Estimated by a model fitted to DFT

ScB<sub>2</sub>(0001) [P6/mmm]/Sn(110) [I4<sub>1</sub>/amd] stack | surrogate r2SCAN+rVV10 | W<sub>sep</sub>: 2.7 J/m²
Co(0001) on rutile-structured ZnF<sub>2</sub>(100) | surrogate r2SCAN+rVV10 (remark: this method has passed no lab check, and failed one on pairs that react) | W<sub>sep</sub>: 0.6 J/m²
CsAu(100) [Pm-3m]/FeAs<sub>2</sub>(101) [Pnnm] stack | surrogate r2SCAN+rVV10 | W<sub>sep</sub>: 1 J/m²
P42/mnm IrO2(101) on I41/amd CaCrO4(110) | surrogate r2SCAN+rVV10 (remark: this method failed a lab check: work of separation) | W<sub>sep</sub>: 1.5 J/m²
Bi(0001) on X2 oxyorthosilicate-structured Y<sub>2</sub>SiO<sub>5</sub>(001) | surrogate r2SCAN+rVV10 (remark: this method failed a lab check: a work of adhesion's change between two substrates) | W<sub>sep</sub>: 0.4 J/m²
Pm-3m Ni3Si(110) on P21/m TaS3(10-2) | surrogate r2SCAN+rVV10 | W<sub>sep</sub>: 2.2 J/m²
AlInAs<sub>2</sub>(001) [P-4m2] [zincblende (100)]/PdP<sub>2</sub>O<sub>6</sub>(010) [Pmna] stack | surrogate r2SCAN+rVV10 | W<sub>sep</sub>: 0.7 J/m²
TiTc(110) [Pm-3m]/ZrSi(001) [Cmcm] stack | surrogate r2SCAN+rVV10 | W<sub>sep</sub>: 3.8 J/m²
CeO<sub>2</sub>(111) [Fm-3m]/AlAs(111)A [F-43m] stack | surrogate r2SCAN+rVV10 | W<sub>sep</sub>: 2.2 J/m²
P63/mmc Co(0001) on Pnma BaBr2(101) | surrogate r2SCAN+rVV10 (remark: this method failed a lab check: work of separation) | W<sub>sep</sub>: 0.5 J/m²
SrCl<sub>2</sub>(111) [Fm-3m]/AlInAs<sub>2</sub>(100) [P-4m2] [zincblende (110)] stack | surrogate r2SCAN+rVV10 | W<sub>sep</sub>: 0.4 J/m²
Ti<sub>3</sub>AlC<sub>2</sub>(0001) [P6<sub>3</sub>/mmc]/WTe<sub>2</sub>(001) [Pmn2<sub>1</sub>] stack | surrogate r2SCAN+rVV10 | W<sub>sep</sub>: 2.1 J/m²
CuZn(110) on baryte-structured BaSO<sub>4</sub>(100) | surrogate r2SCAN+rVV10 (remark: this method failed a lab check: a work of adhesion's change between two substrates) | W<sub>sep</sub>: 0.5 J/m²
MoP(10-11) [P-6m2]/Th(110) [Fm-3m] stack | surrogate r2SCAN+rVV10 | W<sub>sep</sub>: 3.1 J/m²
C2/m Ni3Sn4(20-1) on Cmcm YGe3(010) | surrogate r2SCAN+rVV10 | W<sub>sep</sub>: 2.4 J/m²
Ta<sub>2</sub>O<sub>5</sub>(110) [C2/c]/La<sub>2</sub>O<sub>3</sub>(0001) [P-3m1] stack | surrogate r2SCAN+rVV10 | W<sub>sep</sub>: 1.5 J/m²
ScS(100) [Fm-3m]/CoAl(110) [Pm-3m] stack | surrogate r2SCAN+rVV10 | W<sub>sep</sub>: 1.8 J/m²
CaMg<sub>2</sub>N<sub>2</sub>(0001) [P-3m1]/MoS<sub>2</sub>(0001) [R3m] stack | surrogate r2SCAN+rVV10 | W<sub>sep</sub>: 0.5 J/m²
LaRh(010) [Cmcm]/PbTe(100) [Fm-3m] stack | surrogate r2SCAN+rVV10 (remark: this method failed a lab check: work of separation) | W<sub>sep</sub>: 1.3 J/m²
Cr<sub>3</sub>Si(100) [Pm-3n]/ThS<sub>2</sub>(100) [Pnma] stack | surrogate r2SCAN+rVV10 (remark: this method failed a lab check: work of separation) | W<sub>sep</sub>: 2.3 J/m²
Y<sub>3</sub>Ge<sub>5</sub>(010) [Fdd2]/RuB<sub>2</sub>(001) [Pmmn] stack | surrogate r2SCAN+rVV10 | W<sub>sep</sub>: 3.2 J/m²
MoP(0001) [P-6m2]/Mg(0001) [P6<sub>3</sub>/mmc] stack | surrogate r2SCAN+rVV10 | W<sub>sep</sub>: 3.4 J/m²
Sr(0001) [P6<sub>3</sub>/mmc]/CaGeN<sub>2</sub>(001) [I-42d] stack | surrogate r2SCAN+rVV10 (remark: this method failed a lab check: work of separation) | W<sub>sep</sub>: 1.9 J/m²
Sc(0001) on Ta-terminated 211 MAX-structured Ta<sub>2</sub>AlC(0001) | surrogate r2SCAN+rVV10 (remark: this method has passed no lab check, and failed one on pairs that react) | W<sub>sep</sub>: 3.8 J/m²